ML estimates for real and hypothetical materials (not simulated directly).

an ML model of a learned potential predicts that amorphous Te0.39Sb0.26Ge0.13Se0.12Ga0.1 has a density of 5.58 g/cc. an ML model of a learned potential gives amorphous Te0.68Ge0.17Ga0.15 a density of 5.29 g/cc.